melt-quenched amorphous (Al<sub>0.77</sub>Bi<sub>0.23</sub>)<sub>2</sub>O<sub>3</sub> by ML-r2SCAN+rVV10 (remark: a learned potential made the glass) => Young's modulus 113 GPa
melt-quenched amorphous Si-B-Mo (24 at.% B and 5 at.% Mo, balance Si) by ML-r2SCAN meta-GGA (remark: a learned potential made the glass; the modulus is about 15% above a fully relaxed glass's) => Young's modulus 109 GPa
amorphous Fe61P25Ti14 by ML-r2SCAN meta-GGA (remark: a learned potential made the glass; the modulus is about 15% above a fully relaxed glass's) => Young's modulus 149 GPa
melt-quenched amorphous Te-Sb-Ge-Se (18 at.% Sb, 14 at.% Ge and 9 at.% Se, balance Te) by ML-r2SCAN+rVV10 (remark: a learned potential made the glass) => Young's modulus 20 GPa
amorphous Ta59Y27As14 oxide by ML-r2SCAN+rVV10 (remark: a learned potential made the glass) => Young's modulus 91 GPa
melt-quenched amorphous Zr-W-H-C (34 at.% W, 20 at.% H and 10 at.% C, balance Zr, density 2.725 g/cm³) by ML-r2SCAN+rVV10 (remark: a learned potential made the glass) => Young's modulus 196 GPa
melt-quenched amorphous C-Si-N-O (28 at.% Si, 18 at.% N and 6 at.% O, balance C, density 2.955 g/cm³) by ML-r2SCAN+rVV10 (remark: a learned potential made the glass) => Young's modulus 284 GPa
amorphous Pb60Ba34Bi6 oxide by ML-r2SCAN+rVV10 (remark: a learned potential made the glass) => Young's modulus 31 GPa
a-Fe-B-W (25 at.% B and 7 at.% W, balance Fe) by ML-r2SCAN meta-GGA (remark: a learned potential made the glass; the modulus is about 15% above a fully relaxed glass's) => Young's modulus 193 GPa
melt-quenched amorphous Al<sub>20.1</sub>Si<sub>15</sub>B<sub>3.5</sub>O<sub>53.4</sub>N<sub>8</sub> by ML-r2SCAN+rVV10 (remark: a learned potential made the glass) => Young's modulus 117 GPa
melt-quenched amorphous In-Al-Zr-O (cation ratio In:Al:Zr = 65:29:6) by ML-r2SCAN+rVV10 (remark: a learned potential made the glass) => Young's modulus 117 GPa
melt-quenched amorphous SiC<sub>1.209</sub>N<sub>0.116</sub> (density 2.334 g/cm³) by ML-r2SCAN+rVV10 (remark: a learned potential made the glass) => Young's modulus 192 GPa
amorphous Bi36Ba34Pb30 oxide by ML-r2SCAN+rVV10 (remark: a learned potential made the glass) => Young's modulus 30 GPa
a-Fe-B-Zr (23 at.% B and 8 at.% Zr, balance Fe) by ML-r2SCAN meta-GGA (remark: a learned potential made the glass; the modulus is about 15% above a fully relaxed glass's) => Young's modulus 168 GPa
amorphous Ge16As6Se50Te28 by ML-r2SCAN+rVV10 (remark: a learned potential made the glass) => Young's modulus 16 GPa
melt-quenched amorphous Ta<sub>27.9</sub>Si<sub>5.3</sub>O<sub>39.4</sub>N<sub>27.4</sub> by ML-r2SCAN+rVV10 (remark: a learned potential made the glass) => Young's modulus 131 GPa
melt-quenched amorphous Si<sub>23.8</sub>B<sub>11.3</sub>Al<sub>2.6</sub>O<sub>49.8</sub>N<sub>12.5</sub> by ML-r2SCAN+rVV10 (remark: a learned potential made the glass) => Young's modulus 77 GPa
amorphous Si62Y23Te15 oxynitride with 60% N by ML-r2SCAN+rVV10 (remark: a learned potential made the glass) => Young's modulus 134 GPa
melt-quenched amorphous Si-Al-Ti-O (cation ratio Si:Al:Ti = 70:17:13) by ML-r2SCAN+rVV10 (remark: a learned potential made the glass) => Young's modulus 70 GPa
melt-quenched amorphous B-Ti-O (cation ratio B:Ti = 60:40) by ML-r2SCAN+rVV10 (remark: a learned potential made the glass) => Young's modulus 63 GPa
melt-quenched amorphous Hf-Si-Mg-Al-O (cation ratio Hf:Si:Mg:Al = 50:36:9:5) by ML-r2SCAN+rVV10 (remark: a learned potential made the glass) => Young's modulus 111 GPa
a-Mo-B-La (29 at.% B and 15 at.% La, balance Mo) by ML-r2SCAN meta-GGA (remark: a learned potential made the glass; the modulus is about 15% above a fully relaxed glass's) => Young's modulus 120 GPa
amorphous La60Mo23Bi17 oxide by ML-r2SCAN+rVV10 (remark: a learned potential made the glass) => Young's modulus 63 GPa
melt-quenched amorphous Al-Ca-P-O (cation ratio Al:Ca:P = 48:42:10) by ML-r2SCAN+rVV10 (remark: a learned potential made the glass) => Young's modulus 88 GPa
melt-quenched amorphous Si-Mg-Al-O (cation ratio Si:Mg:Al = 48:45:7) by ML-r2SCAN+rVV10 (remark: a learned potential made the glass) => Young's modulus 97 GPa
melt-quenched amorphous B-P-Al-O (cation ratio B:P:Al = 80:13:7) by ML-r2SCAN+rVV10 (remark: a learned potential made the glass) => Young's modulus 37 GPa
melt-quenched amorphous P-In-Sn-Zn-O (cation ratio P:In:Sn:Zn = 43:39:12:6) by ML-r2SCAN+rVV10 (remark: a learned potential made the glass) => Young's modulus 76 GPa
amorphous Sb25S35Si8Se32 by ML-r2SCAN+rVV10 (remark: a learned potential made the glass) => Young's modulus 17 GPa
melt-quenched amorphous In-Nb-W-O (cation ratio In:Nb:W = 59:33:8) by ML-r2SCAN+rVV10 (remark: a learned potential made the glass) => Young's modulus 89 GPa
a-Fe-Zr-Ni-Al (22 at.% Zr, 18 at.% Ni and 9 at.% Al, balance Fe) by ML-r2SCAN meta-GGA (remark: a learned potential made the glass; the modulus is about 15% above a fully relaxed glass's) => Young's modulus 115 GPa
melt-quenched amorphous Sn-Ga-Se (36 at.% Ga and 23 at.% Se, balance Sn) by ML-r2SCAN+rVV10 (remark: a learned potential made the glass) => Young's modulus 51 GPa
amorphous Ta71Ti29 oxide by ML-r2SCAN+rVV10 (remark: a learned potential made the glass) => Young's modulus 97 GPa